{"compound": "cubic Sc2O3 (100)/orthorhombic MgGeN2 (100)", "method": "ML-r²SCAN+rVV10", "remark": "this method failed a lab check", "work of separation [J/m²]": 1.87}
{"compound": "orthorhombic TiSi (001)/rhombohedral SrCN2 (11-20)", "method": "ML-r²SCAN+rVV10", "remark": "this method failed a lab check", "work of separation [J/m²]": 1.00}
{"compound": "rhombohedral NiS (10-11)/trigonal ZrSe2 (0001)", "method": "ML-r²SCAN+rVV10", "remark": "this method failed a lab check", "work of separation [J/m²]": 0.40}
{"compound": "grossite CaAl4O7 (110)/monoclinic Te2O5 (001)", "method": "ML-r²SCAN+rVV10", "remark": "this method failed a lab check", "work of separation [J/m²]": 1.71}
{"compound": "tetragonal WO3 (001)/monoclinic SrNb2O6 (010)", "method": "ML-r²SCAN+rVV10", "remark": "this method failed a lab check", "work of separation [J/m²]": 0.67}
{"compound": "cubic Ba3SnO (110)/orthorhombic BaAu2P4 (001)", "method": "ML-r²SCAN+rVV10", "remark": "this method failed a lab check", "work of separation [J/m²]": 1.45}
{"compound": "cubic PrH2 (111)/cubic CeO2 (111)", "method": "ML-r²SCAN+rVV10", "remark": "this method failed a lab check", "work of separation [J/m²]": 1.95}
{"compound": "hexagonal Hf2S (10-12)/tetragonal CuGaSe2 (110)", "method": "ML-r²SCAN+rVV10", "remark": "this method failed a lab check", "work of separation [J/m²]": 2.54}
{"compound": "hexagonal In2Se3 (10-10)/cubic Ge (111)", "method": "ML-r²SCAN+rVV10", "remark": "this method failed a lab check", "work of separation [J/m²]": 1.14}
{"compound": "tetragonal ZnGa2Se4 (100)/cubic Ba2MgWO6 (100)", "method": "ML-r²SCAN+rVV10", "remark": "this method failed a lab check", "work of separation [J/m²]": 0.34}
{"compound": "cubic BaNbO3 (100)/orthorhombic ZnSiN2 (100)", "method": "ML-r²SCAN+rVV10", "remark": "this method failed a lab check", "work of separation [J/m²]": 2.57}
{"compound": "P-62m Pd2Si(10-10) on Cmcm ZrSi2(010), fit 4", "method": "ML-r²SCAN+rVV10", "remark": "this method failed a lab check", "work of separation [J/m²]": 3.33}
{"compound": "Fm-3m NiO(100) on Pnma CaSc2O4(001)", "method": "ML-r²SCAN+rVV10", "remark": "this method failed a lab check", "work of separation [J/m²]": 1.44}
{"compound": "orthorhombic SrSi6N8 (100)/tetragonal Sr2TiO4 (001)", "method": "ML-r²SCAN+rVV10", "remark": "this method failed a lab check", "work of separation [J/m²]": 1.92}
{"compound": "antifluorite Na2Te (111)/B1 MgO (100)", "method": "ML-r²SCAN+rVV10", "remark": "this method failed a lab check", "work of separation [J/m²]": 0.33}
{"compound": "Amm2 KNbO3(100) on R-3m BaGeF6(01-12), fit 2", "method": "ML-r²SCAN+rVV10", "remark": "this method failed a lab check", "work of separation [J/m²]": 0.53}
{"compound": "monoclinic SrBi2O4 (100)/body-centered cubic W (111), lattice match 3", "method": "ML-r²SCAN+rVV10", "remark": "this method failed a lab check", "work of separation [J/m²]": 1.78}
{"compound": "cubic AlP (100)/cubic VN (100)", "method": "ML-r²SCAN+rVV10", "remark": "this method failed a lab check", "work of separation [J/m²]": 1.52}
{"compound": "bct In (101)/L12 ThRh3 (100)", "method": "ML-r²SCAN+rVV10", "remark": "this method failed a lab check", "work of separation [J/m²]": 3.75}
{"compound": "P63/mmc BaNiO3(10-10) on F-43m ScNiSb(110)", "method": "ML-r²SCAN+rVV10", "remark": "this method failed a lab check", "work of separation [J/m²]": 1.53}
{"compound": "Fm-3m NaCl(110) on P4mm BaTiO3(100)", "method": "ML-r²SCAN+rVV10", "remark": "this method failed a lab check", "work of separation [J/m²]": 0.74}
{"compound": "cubic ScPdSb (110)/chalcopyrite-type ZnSnSb2 (110)", "method": "ML-r²SCAN+rVV10", "remark": "this method failed a lab check", "work of separation [J/m²]": 1.83}
{"compound": "cubic LuPd (100)/orthorhombic Sr3P4 (110)", "method": "ML-r²SCAN+rVV10", "remark": "this method failed a lab check", "work of separation [J/m²]": 2.04}
{"compound": "cubic TiW (100) [bcc (100)]/cubic Ge (100)", "method": "ML-r²SCAN+rVV10", "remark": "this method failed a lab check", "work of separation [J/m²]": 3.47}
{"compound": "trigonal SiO2 (01-11)/trigonal SrGeTeO6 (11-20)", "method": "ML-r²SCAN+rVV10", "remark": "this method failed a lab check", "work of separation [J/m²]": 2.17}
{"compound": "cubic InSb (110)/orthorhombic Sb2S3 (100)", "method": "ML-r²SCAN+rVV10", "remark": "this method failed a lab check", "work of separation [J/m²]": 0.24}
{"compound": "H-phase Ti2AlN (0001)/fcc Cu (111), lattice match 2", "method": "ML-r²SCAN+rVV10", "remark": "this method failed a lab check", "work of separation [J/m²]": 4.44}
{"compound": "CsCl-type TiRe (111)/cubic Si (111)", "method": "ML-r²SCAN+rVV10", "remark": "this method failed a lab check", "work of separation [J/m²]": 4.45}
{"compound": "body-centered cubic Li (110)/PbFCl-type LaSF (001)", "method": "ML-r²SCAN+rVV10", "remark": "this method failed a lab check", "work of separation [J/m²]": 1.04}
{"compound": "Fm-3m TiN(100) on P-4m2 Si3Ge(210) [diamond structure (310)]", "method": "ML-r²SCAN+rVV10", "remark": "this method failed a lab check", "work of separation [J/m²]": 1.31}
{"compound": "rhombohedral CdCl2 (0001)/cubic BaSnO3 (100)", "method": "ML-r²SCAN+rVV10", "remark": "this method failed a lab check", "work of separation [J/m²]": 0.32}
{"compound": "Fm-3m SrTe(100) on I41/amd CaCrO4(101)", "method": "ML-r²SCAN+rVV10", "remark": "this method failed a lab check", "work of separation [J/m²]": 0.57}